Surrogate-model predictions

HfO2, interstitially diffusing Cd in charge state +2, polar orthorhombic
functional: ML-estimated r2SCAN
migration energy: 1.65 eV